## K3Ag5F16 (potassium silver fluoride) in P422, (110) facet
ML-r2SCAN results
ionization energy: 7.6 eV

## SrZr4(PO4)6 in R-3, (0001) surface
ML-r2SCAN results
ionization energy: 7.7 eV

## AgHgSiTeS2(001) in P2_1
ML-r2SCAN results
ionization energy: 5.5 eV

## Ba3Ti3Cr2H3O10 in Cm, (11-1) surface
ML-r2SCAN results
ionization energy: 2.9 eV

## Ba3Sr3Al4S12 in I4/mmm, (001) surface
ML-r2SCAN results
ionization energy: 4.6 eV

## TiHRuPbO6(100) in C2/c
ML-r2SCAN+rVV10 results
ionization energy: 5.3 eV

## Sc2ZnS4 (scandium zinc sulfide) in Pm, (001) facet
ML-r2SCAN results
ionization energy: 6.4 eV

## TlIn2AlTe4 in I222, (010) surface
ML-r2SCAN+rVV10 results
ionization energy: 4.9 eV

## K2Na2CdP2 (potassium sodium cadmium phosphide) in R-3m, (01-111) facet
ML-r2SCAN results
ionization energy: 2.6 eV

## Cs2RbGaCl6 in Fm-3m, (111) surface
ML-r2SCAN+rVV10 results
ionization energy: 5.8 eV

## Ba6Sr2BiSbPtO11 in P1, (11-1) surface
ML-r2SCAN results
ionization energy: 2.8 eV

## BaVSe4 (barium vanadium selenide) in P-1, (01-1) facet
ML-r2SCAN results
ionization energy: 4.9 eV

## Ag2Hg3TeI4(001) in P-1
ML-r2SCAN+rVV10 results
ionization energy: 5.9 eV

## LiTeO2Br in P21/m, (10-2) surface
ML-r2SCAN results
ionization energy: 6.7 eV

## Ac2Zr2O7 in Ama2, (010) surface
ML-r2SCAN results
ionization energy: 5.7 eV

## C13H17NO3(010) in P-1
ML-r2SCAN results
ionization energy: 5.2 eV

## CuBeGaS3 (copper beryllium gallium sulfide) in Cm, (010) facet
ML-r2SCAN results
ionization energy: 5.5 eV

## Na3MgBiAu5S6 in Pnma, (101) surface
ML-r2SCAN results
ionization energy: 4.8 eV

## CdSiN2(11-20) in P3m1
ML-r2SCAN results
ionization energy: 4.7 eV

## SrCu2Se2 (strontium copper selenide) in Pnma, (011) facet
ML-r2SCAN results
ionization energy: 3.9 eV

## Mo2Ge3O12(110) in Cccm
ML-PBEsol results
ionization energy: 7.9 eV

## KYW2O8 in C2/c, (11-2) surface
ML-r2SCAN results
ionization energy: 7.2 eV

## C5H13N3O4S(001) in P-1
ML-r2SCAN+rVV10 results
ionization energy: 5.5 eV

## CuCdGaN4 in Cmcm, (010) surface
ML-r2SCAN results
ionization energy: 4.5 eV

## InRbC2O4(112) in Pnma
ML-r2SCAN+rVV10 results
ionization energy: 5.2 eV

## RbNiNbO4 (rubidium nickel niobium oxide) in R-3, (0001) facet
ML-r2SCAN+U results
ionization energy: 4.2 eV

## NbPtTaO6 (niobium platinum tantalum oxide) in P312, (0001) facet
ML-r2SCAN results
ionization energy: 6.2 eV

## Na2PO2N(100) in Cmc2_1
ML-r2SCAN results
ionization energy: 3.6 eV

## Tl2InGaSe4 in I4/mcm, (110) surface
ML-r2SCAN+rVV10 results
ionization energy: 4.7 eV

## Zn3InPTe3(10-14) in R3m
ML-r2SCAN results
ionization energy: 5.3 eV

## BaBe2Sb2 (barium beryllium antimonide) in P-3m1, (01-11) facet
ML-r2SCAN+rVV10 results
ionization energy: 3.6 eV

## CdFeSeS(11-20) in R3m
ML-r2SCAN results
ionization energy: 5.2 eV